Calculated results with some random noise added

Task: estimate the approximate HSE06 result for the Lu_Hf-W_Hf pair in monoclinic HfO2 (P21/c).
Answer: stabilization energy of the pair in Lu_Hf(-1) + W_Hf(-1) → Lu_Hf–W_Hf(-2) -0.78 eV

Q: What does approximate HSE06 give for a complex of S substituting for O and a F_i interstitial in α-quartz SiO2 (remark: F_i can rearrange into a lower defect)?
A: The E_B (neutral) is 2.31 eV.

Q: What does approximate HSE06 give for a C atom occupying an O site next to a vacant O site in monoclinic ZrO2?
A: The binding energy with pair and constituents neutral is 3.53 eV.

Task: estimate the approximate HSE06 result for the La_Hf-Si_Hf complex in HfZrO4 (Pc) (an ordered alloy).
Answer: energy gain upon La_Hf(-1) + Si_Hf(+1) → La_Hf–Si_Hf(0) 0.81 eV